Estimates for ideal, clean interfaces

Imm2 Cu$_2$SnTe$_3$(121) on R$\bar{3}$ ZnPtF$_6$(01$\bar{1}$2); surrogate r2SCAN+rVV10 (remark: this method failed a lab check: work of separation); work of separation: 0.63 J m⁻²
C2/c Ta$_6$S(001) on Fm$\bar{3}$m Ir(111); surrogate r2SCAN+rVV10; work of separation: 5.66 J m⁻²
Pm-3m KMgF3(110) on Fdd2 Sr3As4(010); surrogate r2SCAN+rVV10; work of separation: 0.75 J m⁻²
P6$_3$/mmc Co(0001) on Pnma PbBi$_2$S$_4$(001); surrogate r2SCAN+rVV10 (remark: this method failed a lab check: work of separation); work of separation: 1.88 J m⁻²
interface between Ta(110) and rock salt-structured NbN(110); surrogate r2SCAN+rVV10 (remark: this method has passed no lab check, and failed one on pairs that react); work of separation: 4.19 J m⁻²
Pnma PdSi(111) on R$\bar{3}$m PtTe(0001); surrogate r2SCAN+rVV10; work of separation: 1.11 J m⁻²
P6$_2$22 NbSi$_2$(0001) on Pm$\bar{3}$m MgAg(110); surrogate r2SCAN+rVV10; work of separation: 2.29 J m⁻²
I4/mmm SrGa4(112) on P-3m1 Ag2F(01-11); surrogate r2SCAN+rVV10; work of separation: 1.64 J m⁻²
I41md NbP(101) on P63/mmc Hf(10-10); surrogate r2SCAN+rVV10; work of separation: 4.27 J m⁻²
R$\bar{3}$m CaCN$_2$(01$\bar{1}$2) on P4/nmm PrOI(001); surrogate r2SCAN+rVV10; work of separation: 0.22 J m⁻²
Cmcm YSi(010) on Pbcn Mo$_2$C(101); surrogate r2SCAN+rVV10; work of separation: 2.58 J m⁻²
Pm$\bar{3}$m TbZn(100) on P4/mmm CuAu(110); surrogate r2SCAN+rVV10; work of separation: 3.14 J m⁻²
P$\bar{3}$m1 Ta$_2$C(0001) on F$\bar{4}$3m ZnSe(111)A; surrogate r2SCAN+rVV10 (remark: this method failed a lab check: work of separation); work of separation: 2.18 J m⁻²
C2/c BiVO$_4$(010) on P6$_3$/mmc Li$_3$As(0001); surrogate r2SCAN+rVV10; work of separation: 1.05 J m⁻²
P2$_1$3 CoSi(110) on Fm$\bar{3}$m Li$_2$Se(110); surrogate r2SCAN+rVV10 (remark: this method failed a lab check: work of separation); work of separation: 1.03 J m⁻²
Pm$\bar{3}$n Nb$_3$Au(100) on P6$_3$mc GaN(10$\bar{1}$0); surrogate r2SCAN+rVV10 (remark: this method failed a lab check: work of separation); work of separation: 3.41 J m⁻²
P6$_3$/mmc Zr(10$\bar{1}$0) on Fd$\bar{3}$m ScNi$_2$(111); surrogate r2SCAN+rVV10; work of separation: 4.16 J m⁻²
Im$\bar{3}$m Ta(100) on Cmcm CrB(010); surrogate r2SCAN+rVV10; work of separation: 5.28 J m⁻²
interface between Mg(0001) and Y-terminated aluminium diboride-structured YB$_2$(0001); surrogate r2SCAN+rVV10 (remark: this method has passed no lab check, and failed one on pairs that react); work of separation: 1.63 J m⁻²
F$\bar{4}$3m InSb(110) on Fddd Sc$_2$S$_3$(001); surrogate r2SCAN+rVV10; work of separation: 0.37 J m⁻²
interface between Ce(111) and Al-terminated 312 MAX-structured Ti$_3$AlC$_2$(0001); surrogate r2SCAN+rVV10 (remark: this method has passed no lab check, and failed one on pairs that react); work of separation: 2.69 J m⁻²
Fm$\bar{3}$m TaN(100) on Fm$\bar{3}$m La(111); surrogate r2SCAN+rVV10; work of separation: 2.46 J m⁻²
I41/a SrMoO4(001) on F-43m ZnS(100); surrogate r2SCAN+rVV10; work of separation: 0.85 J m⁻²
P-3m1 TiTe2(0001) on Fm-3m ThO2(111); surrogate r2SCAN+rVV10 (remark: this method failed a lab check: work of separation); work of separation: 0.62 J m⁻²
I4$_1$/amd Sn(100) on I$\bar{4}$2d MgSiAs$_2$(110); surrogate r2SCAN+rVV10 (remark: this method failed a lab check: work of separation); work of separation: 0.76 J m⁻²
P6$_3$/mmc Mo$_2$GaC(10$\bar{1}$2) on Fd$\bar{3}$m SrPd$_2$(110); surrogate r2SCAN+rVV10; work of separation: 2.69 J m⁻²
Pm-3m YPt3(100) on I41/amd ScPO4(110); surrogate r2SCAN+rVV10 (remark: this method failed a lab check: work of separation); work of separation: 0.94 J m⁻²
interface between Sn(100) and Ta-terminated TaN(10$\bar{1}$2) (tungsten carbide type); surrogate r2SCAN+rVV10 (remark: this method has passed no lab check, and failed one on pairs that react); work of separation: 2.99 J m⁻²
P-6m2 WN(10-10) on Pnma BaCl2(001); surrogate r2SCAN+rVV10 (remark: this method failed a lab check: work of separation); work of separation: 0.34 J m⁻²
Fm$\bar{3}$m ThSe(100) on P2$_1$/m Ir$_4$Si$_5$(001); surrogate r2SCAN+rVV10; work of separation: 2.13 J m⁻²
Pm$\bar{3}$m CoAl(100) on P6$_3$/mmc Hf(0001); surrogate r2SCAN+rVV10; work of separation: 6.46 J m⁻²
Pnma PdSi(011) on Pnma Co$_2$Si(101); surrogate r2SCAN+rVV10; work of separation: 3.62 J m⁻²